1. Hf2TiTaN in P4/mmm: ML-DFT (r2SCAN) formation energy from the elements -0.8 eV atom⁻¹